Neural-network predictions for real and hypothetical materials (not first-principles results):

At the ML-r²SCAN+D3 level, glassy Ga0.06Ge0.13Si0.81 (remark: a learned potential made the glass) shows a predicted electronic gap not counting tail states of 1.7 eV.